A fitted model's guesses for real and hypothetical materials

Calculations on cubic Lu3Sc5S12 (Ia-3d) with ML-r²SCAN, averaged at 300 K, over all directions yield an average hole effective mass of 1.1 m_0.
With ML-r²SCAN+rVV10, we obtain for Ca3SnO(110)/SiS2(100), coincidence cell 4 (remark: this method failed a lab check) a work of interfacial separation of 0.5 J/m^2.